Rough figures, taken from calculations and perturbed at random.

Property: binding energy of the complex (neutral pair from neutral constituents, energy released on pairing); system: zinc substituting for copper next to a vacancy on the oxygen sublattice in cuprous oxide (Cu₂O) (Pn3̄m); approximate HSE06 value: about 0.18 eV.
The entry for I-42d ZnGeAs2(101) on P63mc BeO(10-10) records the approximate r2SCAN+rVV10 with HSE06 band edges conduction band offset ΔEc (positive if lower in BeO) as about -4.50 eV.
Question: For monolayer ZrNBr stacked on monolayer ZrSe₃ (remark: this method failed a lab check: barrier for holes), what is the valence band offset ΔEv (positive if lower in ZrNBr) in approximate r2SCAN+rVV10 with HSE06 band edges? Answer: about 1.23 eV.
In approximate r2SCAN+rVV10, the reversible work per unit area to separate the interface into two free surfaces associated with ZrO₂(001) (tetragonal zirconia structure) covered by Sn(100) (remark: this method failed a lab check: a work of adhesion's change between two substrates) is 0.8 J m-2.
Approximate r2SCAN puts the E(interstitial in Si interior) − E(main interface site) for Li_i at the Si/Si₀.₇₅Ge₀.₂₅(001) heterointerface (2D concentration of 1.66×10¹⁴ atoms per cm²) (remark: the alloy is an ordered stand-in) at about 0.08 eV.
Density functional theory with approximate r2SCAN puts the binding energy of the complex ((V_W-V_W)³⁻ from V_W²⁻ + V_W⁻, energy released on pairing) for a vacancy on the tungsten sublattice next to a vacancy on the tungsten sublattice in 2H-tungsten diselenide (remark: v_W–v_W(-3) may not be converged) at 1.6 eV.
In the case of Cᵢ diffusion in rhombohedral lithium tantalate (R3c, q = -2) (remark: The lowest form's or the saddle's largest moves, in the smaller cell and then in HSE06, add up to over 0.8 Å, so HSE06's value is less sure), the migration energy (Em) for three-dimensional transport from approximate HSE06 is about 1.77 eV.
According to approximate HSE06, the binding energy of the complex (neutral pair from neutral constituents, energy released on pairing) for boron substituting for magnesium next to a hydrogen interstitial defect in B1 magnesium oxide equals 6.5 eV.
System: an In₀.₆₈₇₅Al₀.₃₁₂₅As₀.₆₂₅P₀.₃₇₅/InP heterostructure on a (001) InP substrate; functional: approximate HSE06 + SOC; conduction band offset ΔEc (positive if lower in In₀.₆₈₇₅Al₀.₃₁₂₅As₀.₆₂₅P₀.₃₇₅): about -0.04 eV.
If you need the ΔE for impurity transfer (bulk Si → bulk Si₀.₅Ge₀.₅) for a substitutional P impurity (Ge or Si site) at the Si₀.₅Ge₀.₅-on-Si(110) interface (2D concentration of 1.19×10¹⁴ atoms per cm²) (remark: the alloy is an ordered stand-in), approximate r2SCAN gives 0.05 eV.
Approximate HSE06 puts the binding energy of the complex (p-type limit, EF = Ev, energy released on pairing) for Te on As's site next to interstitial H in zinc-blende AlAs (F-43m) (remark: Te_As–H_i(+2) is lower with its parts further apart) at -0.33 eV.
Question: For N on O's site next to Ti on Hf's site in monoclinic HfO2 (P21/c), what is the trap level Et − Ev (−/2−) in approximate PBE0? Answer: about 4.37 eV.
When strontium substituting for hafnium next to titanium substituting for hafnium in ordered Hf₀.₅Zr₀.₅O₂ (Pc, ordered alloy phase) (remark: the host may rearrange around Sr_Hf–Ti_Hf(0)) is treated with approximate HSE06, the metastable trap depth Ec − Et (0/−) is 3.95 eV.
The entry for Taᵢ diffusion in 3C-silicon carbide (F4̄3m, q = +4, unpaired electrons: 1) records the approximate HSE06 migration energy (Em) for three-dimensional transport as about 2.35 eV.
